# A fitted model's guesses for possibly hypothetical materials

With ML-r2SCAN+rVV10 with HSE06 band edges, we obtain for an iodine atom occupying a selenium lattice site in 2H ε-gallium selenide (remark: further charges may be stable) a transition level above valence band (+1/0) of 1.31 eV.